According to ML-DFT (r2SCAN), HgAl4Te7 (Pmn21) has a largest shear d of 6.8 pC/N.
At the ML-r2SCAN+rVV10 level, Cs9Nb12Br2Cl37 (Cmcm) shows an elastic constant (C11) of 43 GPa.